crystal; functional; remark; work of separation [J/m²]
P21/m ZrTe3(001) on P21/c ZrO2(111); ML-r2SCAN+rVV10; this method failed a lab check; 0.4
Pnma NiSi(111) on F-43m InP(110); ML-r2SCAN+rVV10; this method failed a lab check; 1.8
MgBr2(0001)/CdTe(100); ML-r2SCAN+rVV10; this method failed a lab check; 0.2
hexagonal BN(0001)/BaO(100); ML-r2SCAN+rVV10; this method failed a lab check; 0.3
R-3m As(0001) on Pm-3m LaSn3(110); ML-r2SCAN+rVV10; this method failed a lab check; 0.9
NaCl(100)/FeAs2(101), fit 2; ML-r2SCAN+rVV10; this method failed a lab check; 0.3
Fm-3m Au(100) on F-43m CuI(110), fit 2; ML-r2SCAN+rVV10; this method failed a lab check; 0.8
ZrB2(10-11)/LiC(011), fit 4; ML-r2SCAN+rVV10; this method failed a lab check; 1.3
P63/mmc ZrNi3(0001) on R-3m RbLuS2(0001); ML-r2SCAN+rVV10; this method failed a lab check; 0.4
MgPd(110)/ScAlN2(010) [wurtzite (10-10)], fit 2; ML-r2SCAN+rVV10; this method failed a lab check; 1.8
Mg2Si(111)/InP(110); ML-r2SCAN+rVV10; this method failed a lab check; 0.8
MoSe2(0001)/YVO4(100); ML-r2SCAN+rVV10; this method failed a lab check; 0.3
TbHg(110)/ScAuSn(100); ML-r2SCAN+rVV10; this method failed a lab check; 2.0
VN(100)/Te(10-10), fit 2; ML-r2SCAN+rVV10; this method failed a lab check; 0.7
HfSiS(001)/monoclinic BiVO4(010); ML-r2SCAN+rVV10; this method failed a lab check; 0.5
Pm-3m LaPb3(111) on C2/m As2Te3(201); ML-r2SCAN+rVV10; this method failed a lab check; 0.7
V2B3(010)/BaSnO3(100); ML-r2SCAN+rVV10; this method failed a lab check; 3.6
Pnma SnSe(100) on P212121 BaSiO3(001); ML-r2SCAN+rVV10; this method failed a lab check; 0.5
P63/mcm Zr5Si3(0001) on Fm-3m PbSe(111); ML-r2SCAN+rVV10; this method failed a lab check; 2.6
Pnma YScO3(001) on I4/mmm TiH2(101); ML-r2SCAN+rVV10; this method failed a lab check; 1.8
SrSe(100)/LiAlGe(110); ML-r2SCAN+rVV10; this method failed a lab check; 0.5
4H SiC(10-10)/ZrSiO4(100); ML-r2SCAN+rVV10; this method failed a lab check; 1.5
V3Si(111)/Nb3Au(111); ML-r2SCAN+rVV10; this method failed a lab check; 5.2
I4/mcm Hf2Ge(101) on I-42d CdSnAs2(100), fit 2; ML-r2SCAN+rVV10; this method failed a lab check; 2.2
La2TiO5(001)/TiO2(100) (P42/mnm), fit 2; ML-r2SCAN+rVV10; this method failed a lab check; 1.1
Fm-3m BaSe(100) on Fd-3m C(100); ML-r2SCAN+rVV10; this method failed a lab check; 0.8
Y3Ge4(001)/Cu(100), fit 3; ML-r2SCAN+rVV10; this method failed a lab check; 2.4
AgInSe2(101)/KBr(100); ML-r2SCAN+rVV10; this method failed a lab check; 0.2
Ga7Te10(01-12)/IrAs3(110); ML-r2SCAN+rVV10; this method failed a lab check; 1.2
BaF2(111)/Ni2In3(10-10); ML-r2SCAN+rVV10; this method failed a lab check; 0.6
P4/mmm TiAlN2(110) [rock salt (100)] on P63/mmc MoSe2(0001), fit 2; ML-r2SCAN+rVV10; this method failed a lab check; 0.8
NdPt2(111)/InTaO4(010); ML-r2SCAN+rVV10; this method failed a lab check; 2.5